These calculated values have been blurred a little, so none is exact

Formula; Symmetry; Case; Theory; Remark; Result
baddeleyite-type HfO2; -; titanium-for-hafnium substitution adjacent to a vacant oxygen site (Ti(Hf)–Va(O)); approximate HSE06; -; pair binding energy (Ti(Hf)⁻ + Va(O)⁰ -> (Ti(Hf)–Va(O))⁻, energy released on pairing) -0.11 eV
4H-SiC; P63mc; Ga on Si's site next to a vacancy of Si; approximate HSE06; "Ga_Si–v_Si(-1) can rearrange into a lower defect; Ga_Si–v_Si can rearrange into a lower defect; v_Si can rearrange into a lower defect"; pair binding energy (Ga(Si)⁻ + Va(Si)⁰ -> (Ga(Si)–Va(Si))⁻, energy released on pairing) -0.16 eV